A fitted model's guesses for real and hypothetical materials:

Within ML-r²SCAN and r²SCAN+rVV10, Ba2In2Se5 in Pbca, orthorhombic is found to have an optical polarizability of 41.7 Å³ per formula unit.
Within ML-DD-RSH-CAM, Sc on Th's site in Th3TiS8 in R-3m (remark: further charges may be stable) is found to have a (0/1+) CTL below the CBM of 1.62 eV.